Estimated by a model fitted to DFT

According to surrogate r²SCAN+rVV10, the Fd3̄m TiW (110) [bcc (110)]/Fm3̄m LaSe (100) interface has an ideal work of separation (W_sep) of 1.96 J/m2.
At the surrogate r²SCAN+rVV10 level, the P6₃/mmc Er (0001)/Fm3̄m SrO (100) interface (remark: this method failed a lab check: work of separation) shows an ideal work of separation (W_sep) of 1.21 J/m2.
At the surrogate r²SCAN+rVV10 level, Na (110) on a RuO₂ (100) substrate (remark: this method has passed no lab check, and failed one on pairs that react) shows a separation work of 2.02 J/m2.
According to surrogate r²SCAN+rVV10, Al3Sc(111) on CaMoO4(112) (scheelite structure) (remark: this method failed a lab check: a work of adhesion's change between two substrates) has a separation work of 0.94 J/m2.
At the surrogate r²SCAN+rVV10 level, I4/mmm MoSi2(001) on P4/mmm TaRu(111) shows an ideal work of separation (W_sep) of 4.7 J/m2.
According to surrogate r²SCAN+rVV10, the Fm3̄m Cu (111)/Fddd Sc₂S₃ (001) interface (remark: this method failed a lab check: work of separation) has an ideal work of separation (W_sep) of 1.13 J/m2.
At the surrogate r²SCAN+rVV10 level, Fd-3m Si(110) on Pnma Sn2S3(101) shows an ideal work of separation (W_sep) of 0.8 J/m2.
According to surrogate r²SCAN+rVV10, the Fm3̄m Al (100)/Pm3̄m Pd₃Sn (111) interface has an ideal work of separation (W_sep) of 3.06 J/m2.
At the surrogate r²SCAN+rVV10 level, P63/mmc Mo2GaC(10-12) on P63/mmc Tm(0001) shows an ideal work of separation (W_sep) of 3.78 J/m2.
At the surrogate r²SCAN+rVV10 level, the Pm3̄m BaMoO₃ (110)/Fm3̄m Au (111) interface shows an ideal work of separation (W_sep) of 1.02 J/m2.
According to surrogate r²SCAN+rVV10, the Fd3̄m Lu₂Ti₂O₇ (100)/Pnma Sr₂Ge (100) interface has an ideal work of separation (W_sep) of 1.06 J/m2.
According to surrogate r²SCAN+rVV10, the Pnma PdSi (111)/R3̄m Ti₅Al₂C₃ (0001) interface has an ideal work of separation (W_sep) of 4.42 J/m2.
At the surrogate r²SCAN+rVV10 level, the P6/mmm VB₂ (101̄1)/P3̄m1 Ag₂F (101̄0) interface shows an ideal work of separation (W_sep) of 1.78 J/m2.
According to surrogate r²SCAN+rVV10, the Pnma Ru₄Si₃ (001)/Ibam Ti₆Ge₅ (010) interface has an ideal work of separation (W_sep) of 4.18 J/m2.
At the surrogate r²SCAN+rVV10 level, P-6m2 WN(10-10) on R-3m KYS2(0001) (remark: this method failed a lab check: work of separation) shows an ideal work of separation (W_sep) of 0.38 J/m2.
At the surrogate r²SCAN+rVV10 level, the P6/mmm NbAu₂ (101̄0)/Pnma Cr₃C₂ (001) interface shows an ideal work of separation (W_sep) of 5.18 J/m2.